Task: estimate the ML-HSE06 result for the rubidium plutonium tin sulfide Rb₂PuSnS₄ (space group P2/m, no. 10).
Answer: estimated band gap 0.4 eV

Q: What does ML-r²SCAN give for Zr₂Mn₃Ga intermetallic (space group P6₃/mmc, no. 194)?
A: The intraband plasma frequency is 1.8 eV.

Q: What does ML-HSE06 + spin-orbit coupling give for the Al₀.₈₁₂₅Ga₀.₁₈₇₅As₀.₆₂₅P₀.₃₇₅/In₀.₃₁₂₅Ga₀.₆₈₇₅As₀.₅P₀.₅ heterojunction, strained to GaAs (001) (remark: this method failed a lab check)?
A: The valence band lineup (Al₀.₈₁₂₅Ga₀.₁₈₇₅As₀.₆₂₅P₀.₃₇₅ measured from In₀.₃₁₂₅Ga₀.₆₈₇₅As₀.₅P₀.₅) is -0.4 eV.

Q: What does ML-r²SCAN give for Sn₃Cr deposited on amorphous alumina (remark: a learned potential made the glass; this method failed a lab check)?
A: The effective work function (EWF) is 4.3 eV.

Task: estimate the ML-r2SCAN+rVV10 result for GaZnBi (space group I4mm).
Answer: estimated band gap 0.0 eV

Task: estimate the ML-r2SCAN+rVV10 result for Bi₂GeS₄ (space group C2/m, no. 12).
Answer: effective hole mass 0.5 m_0

Task: estimate the ML-r2SCAN with hybrid band edges result for the InGaAs₂–amorphous HfₓTi₁₋ₓO₂ (x = 0.7) interface (remark: a learned potential made the glass; this method failed a lab check).
Answer: electron tunneling barrier 2.2 eV

Task: estimate the ML-r2SCAN+rVV10 with HSE06 band edges result for interstitial As in Ca9Al4Sb7As3 (space group Pmm2) (remark: further charges may be stable).
Answer: (−/0) charge transition level above the VBM 0.2 eV